Predictions of a model fitted to DFT for real and hypothetical materials

## rhombohedral AgAl2Zn2 in R-3m
ML-DFT (r2SCAN) results
interband ε2 (2 eV): 25.3

## hexagonal LaPd9Rh2 in P6/mmm
ML-DFT (r2SCAN) results
elastic constant (C11): 231 GPa

## hexagonal As2MnSc3Sr3 in P-62m
ML-DFT (r2SCAN) results
least unscreened plasma energy over polarisations: 0.91 eV

## monoclinic S6Sn5Sr in C2/m
ML-r2SCAN+rVV10 results
electron density of states mass: 0.36 m_e

## hexagonal MoO9Ra3Rh2 in P6_3/mmc
ML-DFT (r2SCAN) results
hole mass (in the ab plane): 3.9 m_e

## Ca2Ag3AlGe4 in P-4m2
ML-DFT (r2SCAN) results
cohesive energy: 3.50 eV/atom

## interface of InP0.625As0.375 with In0.25Al0.75As0.75Sb0.25 (substrate: InAs(001))
ML-HSE06 + spin-orbit coupling results
estimated second layer's gap: 1.25 eV

## AuGe3 in Im-3
ML-r2SCAN+rVV10 results
interband ε2 (1.5 eV): 36.0

## trigonal BeInO5P in P3_121
ML-DFT (r2SCAN) results
hole mass (along c): 2.02 m_e

## high-temperature barium metasilicate (001) on top of cubic gallium nitride (110), fit 4
ML-r2SCAN+rVV10 with HSE06 band edges results
conduction offset (film less substrate): 1.54 eV

## tetragonal Li2Sn5Sr3 in P4/mbm
ML-DFT (r2SCAN) results
sunlight absorbed by an opaque piece: 48.2 %

## cubic GaIn3P4 in P-43m
ML-DFT (r2SCAN) results
vibrational free energy (100 K): 35.4 meV/atom